However they are worded, all statements below give machine-learned estimates of the named method's results, not calculations or measurements. Some random noise has been added.

We report the ML-estimated hybrid DFT (HSE06) binding energy (positive if they attract) (between neutral defects) for Sb on Si's site next to interstitial Zr in HfSiO4 (I41/amd) as 2.36 eV.
Turning to Ti_i–O_C in 3C-carborundum, the ML-estimated hybrid DFT (HSE06) pair binding energy (neutral defects, positive means attraction) amounts to 1.9 eV.
The complex binding energy (energy released on pairing) for neutral defects for a complex of an interstitial H atom and an interstitial Ta atom in hafnium zirconate (HfZrO4) (Pc, ordered alloy phase), according to ML-estimated hybrid DFT (HSE06), is about 0.67 eV.
In ML-estimated hybrid DFT (HSE06), the E_bind (neutral defects, energy released on pairing) associated with N on O's site next to Na on Hf's site in HfO2 (Pca21) is 1.4 eV.
The ML-estimated hybrid DFT (HSE06) functional places the binding energy (positive if they attract) (between neutral defects) for Li replacing Ga neighboring Hf replacing Ga (LiGa–HfGa) in GaSb at about 1.1 eV.
We report the ML-estimated hybrid DFT (HSE06) pair binding energy (energy of the isolated neutral defects minus that of the neutral pair) for Te substituting for Se and the Cl adatom side by side in monolayer WSe₂ as about 0.20 eV.
Based on ML-estimated hybrid DFT (HSE06), the binding energy (positive if they attract) (between neutral defects) for the boron-hydrogen pair (B_i–H_i) in wurtzite AlN is estimated at about 2.6 eV.
With exchange and correlation described by ML-estimated hybrid DFT (HSE06), the Eb (positive = bound) for neutral pair from neutral constituents for fluorine on the oxygen site neighboring bismuth on the silicon site in quartz (silica) (P3221, #154) is about 4.1 eV.
For a W interstitial neighboring a Ga-for-La substitution in rhombohedral LaAlO3, the binding energy Eb (positive if bound) for neutral pair from neutral constituents at the ML-estimated hybrid DFT (HSE06) level of theory is 5.1 eV.
Within the ML-estimated hybrid DFT (HSE06) approximation, the association energy for neutral pair from neutral constituents (> 0 is attractive) for Sn on In's site next to interstitial vanadium in zinc-blende InP (F-43m) takes the value 0.3 eV.
For the binding energy (positive if they attract) (between neutral defects) for a pair made of an interstitial tungsten atom and tellurium replacing oxygen in corundum (alumina), the ML-estimated hybrid DFT (HSE06) value is 0.4 eV.
